Machine-learning estimates, not calculations

cubic silver oxide (110)/tetragonal tin dioxide (100) junction
functional: surrogate r2SCAN+rVV10
work of separation: 1 J/m²

Fd-3m Bi2Ir2O7(110) on Fd-3m La2Zr2O7(110)
functional: surrogate r2SCAN+rVV10
remark: this method failed a lab check: work of separation
work of separation: 1.31 J/m²

Fddd TiSi2(010) on I4/mmm La2BiO2(101)
functional: surrogate r2SCAN+rVV10
work of separation: 1.46 J/m²

rhombohedral magnesium cyanamide (11-20)/hexagonal boron nitride (0001) junction
functional: surrogate r2SCAN+rVV10
work of separation: 0.33 J/m²

cubic neodymium hexaboride (111)/cubic neodymium monoselenide (100) junction
functional: surrogate r2SCAN+rVV10
work of separation: 1.3 J/m²

magnesium(0001) on top of ruthenium dioxide (110)
functional: surrogate r2SCAN+rVV10
remark: this method has passed no lab check, and failed one on pairs that react
work of separation: 3.27 J/m²

hexagonal Ti$_{2}$AlC(0001)/hexagonal scandium oxysulfide (0001) junction
functional: surrogate r2SCAN+rVV10
remark: this method failed a lab check: work of separation
work of separation: 2.25 J/m²

cementite-type Cr$_{3}$C(010)/hexagonal LaZn$_{5}$(11-21) junction
functional: surrogate r2SCAN+rVV10
work of separation: 4.1 J/m²